Predictions of a model fitted to DFT (not calculations).

[ML-r²SCAN] Zr4MoN2 (space group Pm): shear elastic modulus = 92 GPa
[ML-r²SCAN] Ta₂LiAsSb₂ (space group R3m): shear elastic modulus = 49 GPa